Approximate values: calculated results with some random noise added.

The approximate PBE0 (+/0) CTL above the VBM for the (N_O–Sn_Si) defect complex in alpha-quartz SiO₂ (#154) is 1.45 eV.
The short answer is that the approximate HSE06 association energy (neutral pair from neutral constituents, energy released on pairing) for the (Hᵢ–Hᵢ) defect complex in cubic CaF₂ is 4.3 eV.
Q: What is the approximate r²SCAN+rVV10 with HSE06 band edges E_c(InSe) - E_c(WSeS) for an indium monoselenide/tungsten sulfoselenide heterobilayer? A: about 0.33 eV.
For a system consisting of the (F_O–Ta_Hf) defect complex in ordered Hf₀.₅Zr₀.₅O₂ (#7, an ordered alloy), the approximate r2SCAN metastable (3-/4-) CTL above the VBM is about 4.23 eV.
For C on O's site next to Sn on Hf's site in monoclinic HfO2 (P21/c), the (2+/2-) CTL above the VBM at the approximate PBE0 level of theory is about 3.2 eV.
The approximate HSE06 result for the association energy (Fermi level at the conduction band minimum, energy released on pairing) of the (Li_Al–Si_Al) defect complex in w-AlN is 1.2 eV.
[approximate r²SCAN+rVV10] The work of separation per unit area for a molybdenum(110) [Im3̄m]/Ti₂GaN(101̄0) [P6₃/mmc] junction is 2.41 J m⁻².
Applied to Si₀.₇₅Ge₀.₂₅ on (110) Si with Zn substitution for either Ge or Si at the interface (1.19×10¹⁴ per cm²) (remark: the alloy is an ordered stand-in), approximate HSE06 gives the solute segregation energy ΔE_seg referenced to a bulk-like site in Si as -0.30 eV.
Next is the (Br_Te–V_Cd) defect complex in zincblende CdTe (#216), where approximate HSE06 puts the metastable (0/-) CTL below the CBM at 1.94 eV.
With exchange and correlation described by approximate r2SCAN, the 3D migration barrier for Sb migration by the interstitial mechanism in BeO (P63mc, wurtzite, charge +3) (remark: In r2SCAN a form with the displaced host atom further from the guest, or the host further rearranged, lies up to 0.1 eV below the lowest compact form) is about 1.95 eV.
The approximate r2SCAN vacancy formation energy E_f for diffusion of the Re_Ni-V_Ni complex in fcc Ni (#225) is about 1.5 eV.
The approximate dielectric-dependent hybrid+SOC prediction for the E_c(β-Al₀.₇₅Ga₁.₂₅O₃) - E_c(β-In₀.₂₅Ga₁.₇₅O₃) of β-In0.25Ga1.75O3/β-Al0.75Ga1.25O3 on β-Ga2O3(−201) is about 0.4 eV.
The metastable (2+/+) CTL below the CBM that approximate HSE06 assigns to the (Ba_Hf–Y_Hf) defect complex in baddeleyite-type HfO₂ (remark: the host may rearrange around Ba_Hf–Y_Hf(+2)) is about 5.3 eV.
According to approximate HSE06 (VASP, unrelaxed), the change in electron barrier height (ΔΦ_B,n) for Ga_Si at the a-Ti₀.₅₀Si₀.₅₀/Si interface (wide sample 3, layer 2, site 6, nearest neighbors: 2 Ti, 4 Si) equals about 0.02 eV.
Next is the (P_Si–Ti_Si) defect complex in beta-Si₃N₄, where approximate HSE06 puts the association energy (Fermi level in the middle of the gap, energy released on pairing) at about 0.2 eV.
For the Lu₃Ti–a-ZrO₂ interface (remark: a learned potential made the glass), the ideal work of separation with unrelaxed surfaces at the approximate r2SCAN level of theory is 5.0 J m⁻².
Property: highest solute-jump saddle-point energy E_sp; system: diffusion of the Zn_Ir-V_Ir complex in fcc Ir (#225); approximate r2SCAN value: about 0.52 eV.
